Surrogate-model predictions

| Crystal | Theory | Remark | Work of separation [J m-2] |
|---|---|---|---|
| Fd-3m LaRu2(110) on F-43m ScNiBi(110) | estimated r2SCAN+rVV10 | this method failed a lab check: work of separation | 2.49 |
| antifluorite Rh2P(100)/trigonal Sm2O2S(01-11) | estimated r2SCAN+rVV10 | this method failed a lab check: work of separation | 1.82 |
| I-4 ZnIn2Se4(100) on Fm-3m LaN(100) | estimated r2SCAN+rVV10 | - | 0.52 |
| tetragonal Zr5Te4(100)/antifluorite Mg2Si(111) | estimated r2SCAN+rVV10 | this method failed a lab check: work of separation | 0.39 |
| R-3m PtCoO2(0001) on R-3m YOF(01-12) | estimated r2SCAN+rVV10 | this method failed a lab check: work of separation | 1.95 |
| rhombohedral SrSn2As2(0001)/hexagonal Be(0001) | estimated r2SCAN+rVV10 | - | 0.75 |
| cubic Fe(110)/cubic YP(100) | estimated r2SCAN+rVV10 | - | 2.37 |
| cubic PbSe(100)/kesterite Cu2ZnGeTe4(001) | estimated r2SCAN+rVV10 | - | 0.67 |
| R-3m Tl2O(0001) on P42/mnm MgH2(100) | estimated r2SCAN+rVV10 | - | 0.23 |
| P63/mmc Tc(10-10) on P-3m1 Hf2N2S(01-11) | estimated r2SCAN+rVV10 | this method failed a lab check: work of separation | 2.59 |
| interface between Os(0001) and anti-anatase-structured Mo2N(001) | estimated r2SCAN+rVV10 | this method has passed no lab check, and failed one on pairs that react | 4.24 |
| P63/mmc Sr(10-11) on I41/amd YSi2(001) | estimated r2SCAN+rVV10 | - | 1.77 |
| tetragonal Ti5Te4(100)/CsCl-type NdZn(110) | estimated r2SCAN+rVV10 | - | 1.15 |
| cubic TiIr3(100)/cubic HfW2(111) | estimated r2SCAN+rVV10 | - | 6.62 |
| monoclinic ZrSe3(001)/cubic antiperovskite Ca3PN(110) | estimated r2SCAN+rVV10 | - | 0.98 |
| rhombohedral Cs2O(0001)/tetragonal RbAgO(110) | estimated r2SCAN+rVV10 | - | 0.22 |
| NiAs-type RhTe(10-10)/hexagonal LaGa2(10-12) | estimated r2SCAN+rVV10 | - | 1.63 |
| rutile IrO2(110)/tetragonal Co2B(101) | estimated r2SCAN+rVV10 | - | 2.94 |
| interface between Mo(110) and MnP-structured IrSi(011) | estimated r2SCAN+rVV10 | this method has passed no lab check, and failed one on pairs that react | 4.19 |
| L12 Ni3Si(110)/antiperovskite Ti3AlN(110) | estimated r2SCAN+rVV10 | - | 5.58 |
| Pnma Pd3B(110) on P2/c MgWO4(010) | estimated r2SCAN+rVV10 | this method failed a lab check: work of separation | 0.98 |
| trigonal Ti6O(0001)/cubic GaSb(110) | estimated r2SCAN+rVV10 | this method failed a lab check: work of separation | 2.48 |
| cubic YSe(100)/defect chalcopyrite ZnIn2Se4(001) | estimated r2SCAN+rVV10 | this method failed a lab check: work of separation | 1.52 |
| cubic Nb3Sn(100)/rhombohedral AgScO2(01-12) | estimated r2SCAN+rVV10 | this method failed a lab check: work of separation | 2.25 |
| Pa-3 PdSb2(100) on Fm-3m TiC(100) | estimated r2SCAN+rVV10 | - | 1.01 |
| tetragonal Zr2Ni(101)/cubic TaC(100) | estimated r2SCAN+rVV10 | - | 3.25 |
| Pm-3m ScRh3(111) on Fd-3m HfW2(111) | estimated r2SCAN+rVV10 | - | 5.49 |
| cubic AgBr(100)/cubic TiCoSb(110) | estimated r2SCAN+rVV10 | - | 1.34 |
| cubic Nb3Al2C(100)/cubic LaSb(100) | estimated r2SCAN+rVV10 | - | 1.86 |
| tetragonal Hf2Ge(112)/cubic ScPt(111) | estimated r2SCAN+rVV10 | - | 3.21 |
| Pm-3n V3Sb(100) on P-62m Pt2Ge(10-10) | estimated r2SCAN+rVV10 | - | 4.23 |
| rock-salt InTe(100)/cubic LaS(100) | estimated r2SCAN+rVV10 | - | 1.21 |